Q: What does ML-r²SCAN give for the (100) surface of Lu2Hf2O7 [Pnma]?
A: The ionization potential is 6.14 eV.

Task: estimate the ML-r²SCAN+rVV10 result for the Au (001)/B-type pentoxide-structured Nb2O5 (100) interface (remark: this method failed a lab check).
Answer: work of separation 0.65 J/m²